Values estimated by a neural network for materials that may not exist.

We ran ML-r2SCAN+rVV10 on amorphous Si–Al–B–O–N (35 at.% Si, 3.2 at.% Al, 2 at.% B, 23.9 at.% O and 35.9 at.% N) (remark: a learned potential made the glass) and found that its formation energy is -1.73 eV/atom.